Surrogate-model predictions

Q: What does ML-estimated r2SCAN+rVV10 give for TiC(100) on TiSi₂(010) (Cmcm)?
A: The work of separation is 3.01 J/m².